Estimates for ideal, clean interfaces

## film of Zr(0001) on SiC(110) (zinc blende structure)
ML-r2SCAN+rVV10 results
remark: this method failed its lab check
work of separation: 4 J m⁻²

## hexagonal Ti3AlC2(0001)/cubic Cu2O(111) interface
ML-r2SCAN+rVV10 results
remark: this method failed a lab check: work of separation
work of separation: 4.4 J m⁻²

## F-43m ZnS(110) on Fm-3m K2Pt(110)
ML-r2SCAN+rVV10 results
work of separation: 0.8 J m⁻²

## cubic Ni3Ge(111)/orthorhombic Ca2Ge(100) interface
ML-r2SCAN+rVV10 results
remark: this method failed a lab check: work of separation
work of separation: 1.5 J m⁻²

## cubic HfMo2(100)/hexagonal NbB2(0001) interface
ML-r2SCAN+rVV10 results
work of separation: 5.4 J m⁻²

## C2/m Nb2Se(100) on R-3c IrF3(10-11)
ML-r2SCAN+rVV10 results
remark: this method failed a lab check: work of separation
work of separation: 2.5 J m⁻²

## cubic Cs(110)/hexagonal NiAs(10-10) interface
ML-r2SCAN+rVV10 results
work of separation: 1.1 J m⁻²

## film of In(101) on Si-ended Mo5Si3(110) (W5Si3 structure)
ML-r2SCAN+rVV10 results
remark: this method has passed no lab check, and failed one on pairs that react
work of separation: 1.5 J m⁻²

## cubic Ni(111)/tetragonal Cu2HgSiTe4(001) interface
ML-r2SCAN+rVV10 results
remark: this method failed a lab check: work of separation
work of separation: 1.7 J m⁻²

## TiSi2(001) (Fddd)/cubic NbO(110) interface
ML-r2SCAN+rVV10 results
work of separation: 2.6 J m⁻²

## rhombohedral Ti8C5(01-12)/tetragonal SrTiN2(001) interface
ML-r2SCAN+rVV10 results
remark: this method failed a lab check: work of separation
work of separation: 0.9 J m⁻²

## film of AgMg(110) on N-ended Ta2N(−12−11) (ε-Fe2N structure)
ML-r2SCAN+rVV10 results
remark: this method has passed no lab check, and failed one on pairs that react
work of separation: 2 J m⁻²

## cubic SrF2(110)/HfO2(110) (Pca21) interface
ML-r2SCAN+rVV10 results
work of separation: 1.3 J m⁻²

## tetragonal Ta2Si(112)/rhombohedral B6P(0001) interface
ML-r2SCAN+rVV10 results
remark: this method failed a lab check: work of separation
work of separation: 4.4 J m⁻²

## cubic YbIn(110)/monoclinic Ga2Se3(010) interface
ML-r2SCAN+rVV10 results
remark: this method failed a lab check: work of separation
work of separation: 1.6 J m⁻²

## C2/m TaSb2(20-1) on P-3m1 Nd2O3(01-11)
ML-r2SCAN+rVV10 results
remark: this method failed a lab check: work of separation
work of separation: 1.1 J m⁻²

## P63/mmc Cd(0001) on Cmc21 Al4CO4(110)
ML-r2SCAN+rVV10 results
remark: this method failed a lab check: work of separation
work of separation: 0.5 J m⁻²

## cubic LaBi(100)/hexagonal TaSi2(10-10) interface
ML-r2SCAN+rVV10 results
work of separation: 1.8 J m⁻²

## orthorhombic In4Se3(100)/rhombohedral NaLuS2(10-14) interface
ML-r2SCAN+rVV10 results
work of separation: 0.7 J m⁻²

## monoclinic As2S3(010)/cubic Rb2O(111) interface
ML-r2SCAN+rVV10 results
work of separation: 0.4 J m⁻²

## Cmcm CrB(010) on Fd-3m MgRh2O4(110)
ML-r2SCAN+rVV10 results
remark: this method failed a lab check: work of separation
work of separation: 3.7 J m⁻²

## I4/mmm Gd2BiO2(001) on I-42d CuPN2(101)
ML-r2SCAN+rVV10 results
remark: this method failed a lab check: work of separation
work of separation: 3.1 J m⁻²

## cubic MgAu(100)/cubic LaMg2(110) interface
ML-r2SCAN+rVV10 results
work of separation: 2.5 J m⁻²

## Pbcn V2C(110) on Fm-3m YN(100)
ML-r2SCAN+rVV10 results
remark: this method failed a lab check: work of separation
work of separation: 2.4 J m⁻²